Neural-network predictions for real and hypothetical materials (not first-principles results)

## Ag on 4H-SiC(000-1)
ML-r²SCAN with HSE06 band edges results
remark: this method failed a lab check
Schottky barrier height for electrons: 1.5 eV

## AmFeAs2O6 (P42/mmc)
ML-r²SCAN+U results
electron effective mass m*: 14 m₀

## HfTaB3 (Cmcm), (111) surface
ML-r²SCAN+rVV10 results
vacuum work function: 4.2 eV

## amorphous Ga₁₅Ge₄₀Te₁₇Se₂₈
ML-r²SCAN+rVV10 results
remark: a learned potential made the glass
Young's modulus E: 38 GPa

## Pt₃Zn/InGaAs₂(001) interface
ML-r²SCAN with HSE06 band edges results
remark: this method failed a lab check
Schottky barrier height for electrons: 0.0 eV

## Br4 Sn1 Sr5 (I4/m)
ML-r²SCAN results
predicted energy band gap: 0.0 eV

## Sc₅Si₃/Si(111) interface, with Ga segregated at the interface
ML-r²SCAN results
interface energy: 0.6 J/m²

## Ag1 Ni8(21̄1̄1) slab (P3̄1m)
ML-r²SCAN results
vacuum work function: 4.7 eV

## amorphous Ir60Ti19Ta14Y7 oxide
ML-r²SCAN with HSE06's shift results
remark: a learned potential made the glass; this method failed a lab check
predicted band gap energy by the Tauc method: 3.8 eV

## Ba7 Eu4 (P6̄m2)
ML-r²SCAN results
shear modulus G: 6 GPa

## HfV3O6 (P1)
ML-r²SCAN+U results
formation energy from the elements: -2.8 eV atom⁻¹

## Ba7 La1 Np8 O48 Pt8 (C2/c)
ML-r²SCAN results
formation energy from the elements: -2.4 eV atom⁻¹

## Al4 Co1 Ga2 H1 (P4/mmm)
ML-r²SCAN results
bulk modulus K: 102 GPa

## amorphous Pb₄Te₈₃Se₁₃
ML-r²SCAN with HSE06's shift results
remark: a learned potential made the glass; this method failed a lab check
predicted band gap energy by the Tauc method: 0.5 eV

## O6 Sn2 Zr1 (P3̄1m)
ML-r²SCAN+rVV10 results
electron effective mass m*: 0.4 m₀

## amorphous Al43Ba42B15 oxynitride with 16% N
ML-r²SCAN results
remark: a learned potential made the glass
static k value: 12

## KIn4F5 (I4/m)
ML-r²SCAN+rVV10 results
electron effective mass m*: 0.4 m₀

## Ba1 O8 Tc2 (C2/m), Tc–Ba antisite pair, charge: 0
ML-r²SCAN results
ΔE for site exchange of a nearby atom pair: 6.6 eV

## Ba1 Bi2 Cu1 O7 Ta1 (Pc)
ML-r²SCAN results
formation energy from the elements: -2.1 eV atom⁻¹

## B4 C1 Er2(112) slab (Immm)
ML-r²SCAN results
vacuum work function: 3.1 eV

## Nb5 Zr6(310) slab (C2/m)
ML-r²SCAN+rVV10 results
vacuum work function: 3.9 eV

## Fm3̄m TiN(100) contact on P2₁/c La₂SiO₅(101̄)
ML-r²SCAN+rVV10 with HSE06 band edges results
remark: this method failed a lab check
Schottky barrier height for electrons: 1.8 eV

## Nb2 Pd5 Ru2 Sb1 Ti5 (R3m)
ML-r²SCAN results
shear modulus G: 49 GPa

## Ti2TaSi2 (P4/mbm)
ML-r²SCAN results
predicted energy band gap: 0.0 eV

## Pnma LaRhO₃(001)/P31c Si₃N₄(101̄0) heterojunction
ML-r²SCAN+rVV10 with HSE06 band edges results
valence band offset ΔEv (positive if lower in the substrate): -0.3 eV

## monolayer PtTe₂ supported on VS₂
ML-r²SCAN+rVV10 with HSE06 band edges results
remark: this method failed a lab check
Schottky barrier height for electrons: 0.9 eV

## Pd(111) bonded to ZnF₂(110) (rutile structure)
ML-r²SCAN+rVV10 results
remark: this method failed a lab check
reversible work per unit area to separate the interface into two free surfaces: 0.7 J/m²

## Al3 Dy4 Ga2 O17 Sr1 Ta1 (R3m)
ML-r²SCAN results
static relative permittivity: 24

## amorphous 83ZnO·17MgO
ML-r²SCAN results
remark: a learned potential made the glass
static k value: 11

## Al2 B1 Np3 Sn8 V1 (R3m)
ML-r²SCAN results
shear modulus G: 42 GPa

## LaAl₀.₅Y₀.₅O₃/LaScO₃ heterojunction, (001) orientation, at the in-plane lattice constant of PrInO₃
an ML model of a dielectric-dependent hybrid with spin–orbit coupling results
remark: this method failed a lab check
conduction band offset ΔEc (positive if lower in the first layer): -0.5 eV

## Fm3̄m ScS(100)/I4/mmm Ca₄Sb₂O(001)
ML-r²SCAN+rVV10 results
remark: this method failed a lab check
work per unit area to separate the interface into two free surfaces: 0.6 J/m²